Approximate values from a learned model (not first-principles results).

Within ML-r2SCAN, K3Mg2F7 (potassium magnesium fluoride) (I4/mmm, #139) is found to have an effective mass of holes of 9.4 m_e.
Mn8ZnAs2 (P31m) was studied in ML-r2SCAN, where its enthalpy of formation equals -0.15 eV atom⁻¹.